Surrogate-model predictions

[surrogate r2SCAN+rVV10] lanthanum oxychloride (001) with an iridium(001) overlayer (remark: this method failed a lab check: a work of adhesion's change between two substrates): W_sep = 0.8 J m⁻²